Compound & Space group & System & Method & Remark & Result \\
\hline
monoclinic WSi2O7 & P21 & I_{i} & an ML model of the study of a defect (r2SCAN, against HSE06's band edges) & further charges may be stable & defect formation energy for a midgap Fermi level, minimized over the allowed atomic chemical potentials 2.29 eV \\
Ca3Zn3Te2O12 & Ia-3d & O vacancy, in the growth that favours it most & ML-r2SCAN with HSE06 band edges & further charges may be stable & formation energy with the Fermi level at midgap 1.37 eV \\
triclinic K2CdSnTeSeS2 & P1 & O_{S} & an ML model of the study of a defect (r2SCAN, against HSE06's band edges, with one trapped carrier's self-interaction removed) & further charges may be stable & defect formation energy for a midgap Fermi level, minimized over the allowed atomic chemical potentials 0.85 eV \\
orthorhombic GeAsS & Pnna & V_{Ge}, in the growth environment that most promotes this defect & ML-r2SCAN+rVV10 with HSE06 band edges & further charges may be stable & formation energy with the Fermi level at midgap 2.26 eV \\
rhombohedral strontium carbodiimide & R-3m & H_{i}, in the growth environment that most promotes this defect & ML-r2SCAN with HSE06 band edges & further charges may be stable & formation energy with the Fermi level at midgap 1.81 eV \\
VGaBiPO8 & C2/m & interstitial O, in the growth that favours it most & ML-r2SCAN with HSE06 band edges & further charges may be stable & formation energy with the Fermi level at midgap 2.75 eV \\
orthorhombic ordered MgSe0.75S0.25 & Pmn21 & F_{i}, in the growth environment that most promotes this defect & ML-r2SCAN+rVV10 with HSE06 band edges & further charges may be stable & formation energy with the Fermi level at midgap 0.96 eV \\
trigonal LaCdAsSe & P3m1 & V_{Se}, in the growth environment that most promotes this defect & ML-r2SCAN with HSE06 band edges & further charges may be stable & formation energy with the Fermi level at midgap 1.83 eV \\
rhombohedral ScInSe2 & R3m & Ni_{Se}, in the growth environment that most promotes this defect & ML-r2SCAN+rVV10 with HSE06 band edges & further charges may be stable & formation energy with the Fermi level at midgap 1.92 eV \\
cubic indium monoantimonide & F-43m & Os_{In} & an ML model of the study of a defect (r2SCAN, against HSE06's band edges) & further charges may be stable & defect formation energy for a midgap Fermi level, minimized over the allowed atomic chemical potentials 2.61 eV \\
orthorhombic MgSnAsP & I212121 & Li_{Mg}, in the growth environment that most promotes this defect & ML-r2SCAN+rVV10 with HSE06 band edges & further charges may be stable & formation energy with the Fermi level at midgap 0.78 eV \\
monoclinic Ba2Sc2(B2O5)(BO3)2 & C2/c & Au_{Ba}, in the growth environment that most promotes this defect & ML-r2SCAN with HSE06 band edges & further charges may be stable & formation energy with the Fermi level at midgap 2.15 eV \\
hexagonal zinc telluride & P63mc & Sb_{Te} & an ML model of the study of a defect (r2SCAN+rVV10, against HSE06's band edges) & further charges may be stable & defect formation energy for a midgap Fermi level, minimized over the allowed atomic chemical potentials 0.08 eV \\
trigonal BaSr2O3 & P-3m1 & N_{O}, in the growth environment that most promotes this defect & ML-r2SCAN with HSE06 band edges & further charges may be stable & formation energy with the Fermi level at midgap 1.28 eV \\
Y2S3 & Fddd & Cl on S's site & an ML model of the study of a defect (r2SCAN, against HSE06's band edges) & further charges may be stable & defect formation energy for a midgap Fermi level, minimized over the allowed atomic chemical potentials -0.68 eV \\
trigonal barium metaantimonate & P-31m & H_{i} & an ML model of the study of a defect (r2SCAN, against HSE06's band edges, with one trapped carrier's self-interaction removed) & further charges may be stable & defect formation energy for a midgap Fermi level, minimized over the allowed atomic chemical potentials -0.08 eV \\